Surrogate-model predictions

monoclinic HfO2 in P21/c, Na on Hf's site next to interstitial Ni | ML-HSE06 | binding energy of the complex ((Na_Hf–Ni_i)^• formed from Na_Hf′ + Ni_i^••, energy cost of separating the pair): 1.98 eV
monoclinic O2Zr, W at the Zr position paired with Sc at the Zr position | surrogate HSE06 | binding energy of the complex ((Sc_Zr–W_Zr)′′ formed from Sc_Zr′ + W_Zr′, energy cost of separating the pair): -0.13 eV
diamond-cubic Ge in Fd-3m, interstitial Co next to interstitial Li | ML-estimated HSE06 (remark: shallow levels aren't counted) | (2+/0) thermodynamic transition level above the valence band edge: 0.65 eV
bixbyite In2O3, H interstitial paired with Si at the O position | ML-HSE06 | binding energy of the complex (neutral pair from neutral constituents, energy cost of separating the pair): 1.2 eV